Surrogate-model predictions

estimated r2SCAN+rVV10 run on cementite-type Cr3C(011) with a tetragonal MnPd(110) overlayer finished: work of separation = 4.13 J/m²
estimated r2SCAN+rVV10 run on mullite-type Bi2Al4O9(010) with a hexagonal CaP(10-10) overlayer finished: work of separation = 1.54 J/m²
estimated r2SCAN+rVV10 run on trigonal Ti2O(0001) with a rhombohedral LiPb(11-20) overlayer finished: work of separation = 2.16 J/m²
estimated r2SCAN+rVV10 run on P63/mmc Re(10-10) on R-3m RbTbS2(10-14) (remark: this method failed a lab check: work of separation) finished: work of separation = 1.73 J/m²
estimated r2SCAN+rVV10 run on Rh(111)/Ta-terminated TaN(0001) (ε-TaN structure) (remark: this method has passed no lab check, and failed one on pairs that react) finished: work of separation = 6.81 J/m²
estimated r2SCAN+rVV10 run on I41md TaP(101) on R-3m PtCoO2(11-20) finished: work of separation = 2.83 J/m²
estimated r2SCAN+rVV10 run on rock-salt MgO(100) with a hexagonal Sc2O2S(0001) overlayer finished: work of separation = 0.89 J/m²
estimated r2SCAN+rVV10 run on cubic LaTe(100) with an orthorhombic Hf3AlN(001) overlayer finished: work of separation = 1.43 J/m²